Within ML-DFT-r2SCAN, amorphous La-Al-Si-O (cation ratio La:Al:Si = 45:35:20) (remark: a learned potential made the glass) is found to have an estimated E_g (with band tails) of 4.30 eV.